# A fitted model's guesses for real and hypothetical materials

ML-r²SCAN+rVV10 shifted to the HSE06 gap gives monoclinic Cs3GdI4Br2 (C2) a birefringence Δn at 589 nm of 0.0173.
ML-r²SCAN shifted to the HSE06 gap predicts that monoclinic Li3Cl8 (P21/c) has a birefringence Δn at 589 nm of 0.89.
ML-r²SCAN+rVV10 shifted to the HSE06 gap gives triclinic C32H36Cl2N4O4Ir (P-1) a birefringence Δn at 589 nm of 0.44.
ML-r²SCAN shifted to the HSE06 gap+SOC predicts that tetragonal Ba2ClBrF2 (P4mm) has a birefringence Δn at 589 nm of 0.0146.
ML-r²SCAN shifted to the HSE06 gap gives monoclinic Ca3Ge2As6SeO24 (C2/m) a birefringence Δn at 589 nm of 0.081.
ML-r²SCAN+U shifted to the HSE06 gap predicts that triclinic Na2AcFeO4 (P1) has a birefringence Δn at 589 nm of 0.050.
ML-r²SCAN shifted to the HSE06 gap+SOC predicts that monoclinic Sr2CuUO6 (P21/c) has a birefringence Δn at 589 nm of 0.069.
ML-r²SCAN+U shifted to the HSE06 gap predicts that triclinic MgV4ZnPo4O20 (P-1) has a birefringence Δn at 589 nm of 0.128.
ML-r²SCAN+U+rVV10 shifted to the HSE06 gap gives triclinic KNa2TiBr6 (P-1) a birefringence Δn at 589 nm of 0.0223.
ML-r²SCAN shifted to the HSE06 gap predicts that monoclinic Ba2ZnPoO6 (C2/m) has a birefringence Δn at 589 nm of 0.055.
ML-r²SCAN shifted to the HSE06 gap+SOC predicts that monoclinic KCaZnBr5 (C2/c) has a birefringence Δn at 589 nm of 0.0233.
ML-r²SCAN shifted to the HSE06 gap predicts that monoclinic KO3 (P21) has a birefringence Δn at 589 nm of 0.44.